Estimates, from a fitted model

# ML-estimated highest phonon frequency [wavenumbers]; ML-estimated thermal conductivity k [W/mK]; ML-estimated bulk modulus K [GPa]; ML-estimated enthalpy of formation ΔH_f [eV/at.]; ML-estimated Debye temperature [K]
Zn4GeS6 | 400 2.79 56 -0.9 321
Cu2SiO4 | 955 5.4 100 -1.8 479
Cr0.93Zr0.07 (P6_3/mmc) | 378 15.1 180 0.06 526
LiBr0.28Cl0.72 | 229 1.79 32 -2.0 347
O8H16I2As8Ni | 2424 1.45 15 -0.59 213
Cs2SCl6 (Fm-3m) | 376 0.67 13 -1.2 150
La6BeSn15 (Imm2) | 245 10.1 59 -0.62 222
Cd(BrO3)2 | 839 1.68 25 -0.33 228
ErSeCl | 244 3.17 31 -2.3 197
KMnSi2 | 490 5.4 40 -0.12 328
LiAuC2N2 (R-3) | 2267 2.56 18 0.09 194
Rb2WF6 (Fm-3m) | 594 1.69 25 -2.9 210
Ca4Mg3F14 | 495 5.01 80 -4.1 489
La3AgS3Cl4 | 319 1.00 53 -2.3 244
SrC2(OF)2 | 1556 1.87 35 -2.2 302
Yb(FeBi3)4 | 183 1.92 61 -0.02 156
VRbF4O | 1039 1.04 17 -2.9 221
Mo(ClO3)4 | 1173 1.85 15 -0.29 223
Mg0.2Mn0.002Zn0.2Co0.2Cu0.198Ni0.2O (Fm-3m) | 634 3.98 150 -1.6 461
TaN2O | 995 11.3 200 -1.3 409
Li2La2Ti3O10 | 897 2.08 130 -3.3 534
Tl3Mn2I9 | 157 0.453 16 -0.66 105
NaH3Ir1.2Ti0.8O6 | 2005 2.17 78 -1.6 379
LaNBr | 707 2.67 47 -1.9 236
CdGa2W2S8 | 463 2.56 43 -0.75 248
Rb2Pt0.85Ni0.15C2 (P-3m1) | 1904 1.89 35 -0.10 197
Ti0.4Fe1.6O3 | 723 5.6 190 -2.1 566
Sn2MnCoO6 | 659 5.6 160 -1.8 440
RbYO2 | 472 4.14 90 -3.0 400
Ca2As0.9P1.1O7 (C2/m) | 1152 2.74 90 -2.8 502
Ba2CdSeO6 | 762 2.85 120 -2.1 381
LuDyGe2Ag2 | 217 1.76 100 -0.66 299